Output of a DFT surrogate for real and hypothetical materials (not simulated directly):

Pm-3m CoAl(110) on Pm-3m Mg3NF3(100) / ML-r2SCAN+rVV10 (remark: this method failed a lab check) / work of separation 1.03 J/m^2
P63/m PrBr3(10-11) on P-43m Cu3TaO4(100) / ML-r2SCAN+rVV10 (remark: this method failed a lab check) / work of separation 0.62 J/m^2
tetragonal Mn2Au(001) on an orthorhombic Ba2PdF6(100) substrate / ML-r2SCAN+rVV10 (remark: this method failed a lab check) / work of separation 1.44 J/m^2
hexagonal LaBr3(10-10) on a tetragonal Cu2WS4(001) substrate / ML-r2SCAN+rVV10 (remark: this method failed a lab check) / work of separation 0.15 J/m^2
cubic TiRe(110) on a cubic SrSe(100) substrate / ML-r2SCAN+rVV10 (remark: this method failed a lab check) / work of separation 1.28 J/m^2
cubic Pt(111) on a rhombohedral Ba3Nb2O8(0001) substrate / ML-r2SCAN+rVV10 (remark: this method failed a lab check) / work of separation 0.72 J/m^2
cubic HfN(100) on a cubic AuZn(111) substrate / ML-r2SCAN+rVV10 (remark: this method failed a lab check) / work of separation 2.35 J/m^2
tetragonal InGaP2(100) [zincblende (110)] on a trigonal Ba3MgNb2O9(01-11) substrate / ML-r2SCAN+rVV10 (remark: this method failed a lab check) / work of separation 0.83 J/m^2
R-3m RbTmS2(10-14) on Fm-3m GeTe(110) / ML-r2SCAN+rVV10 (remark: this method failed a lab check) / work of separation 0.44 J/m^2
orthorhombic DyCl3(001) on a monoclinic As2Se3(010) substrate / ML-r2SCAN+rVV10 (remark: this method failed a lab check) / work of separation 0.20 J/m^2
monoclinic HgCdO2(11-1) on a tetragonal Cu2HgSiTe4(001) substrate / ML-r2SCAN+rVV10 (remark: this method failed a lab check) / work of separation 0.59 J/m^2
I-42m Cu2CdSiTe4(001) on I4/mmm Ba2SnO4(001), fit 2 / ML-r2SCAN+rVV10 (remark: this method failed a lab check) / work of separation 0.60 J/m^2
P21/m MoTe2(001) on P-3m1 SnS2(0001) / ML-r2SCAN+rVV10 (remark: this method failed a lab check) / work of separation 0.28 J/m^2
I4/mmm In(001) on P-6m2 WC(10-11) / ML-r2SCAN+rVV10 (remark: this method failed a lab check) / work of separation 2.54 J/m^2
trigonal Mg4Nb2O9(0001) on a cubic AlSb(100) substrate, coincidence cell 2 / ML-r2SCAN+rVV10 (remark: this method failed a lab check) / work of separation 1.23 J/m^2
I-42m Cu2WS4(001) on I4/mmm KrF2(112) / ML-r2SCAN+rVV10 (remark: this method failed a lab check) / work of separation 0.24 J/m^2